ML estimates for materials that may not exist (not simulated directly):

ML-r2SCAN gives SrSi2SnRh2 (P4/nmm) a ρλ product along the least favorable axis of 43.3 ×10⁻¹⁶ Ω m². ML-r2SCAN gives In3Ag8Ca3 (C2/m) a ρλ product along the least favorable axis of 23.9 ×10⁻¹⁶ Ω m². ML-r2SCAN predicts that ZnIr4 (C2/m) has a ρλ product along the least favorable axis of 17.9 ×10⁻¹⁶ Ω m². ML-r2SCAN gives Sr2AsIn7 (P4mm) a ρλ product along the least favorable axis of 104 ×10⁻¹⁶ Ω m². ML-r2SCAN gives ThNb2InCu2Ni2 (P4mm) a ρλ product along the least favorable axis of 32.9 ×10⁻¹⁶ Ω m². ML-r2SCAN predicts that Hf15Al9InCu6 (P21/c) has a ρλ product along the least favorable axis of 44.9 ×10⁻¹⁶ Ω m². ML-r2SCAN gives SnRh2Ni (Pmmn) a ρλ product along the least favorable axis of 15.8 ×10⁻¹⁶ Ω m². ML-r2SCAN predicts that AuZnPtSc (I-4m2) has a ρλ product along the least favorable axis of 30.2 ×10⁻¹⁶ Ω m².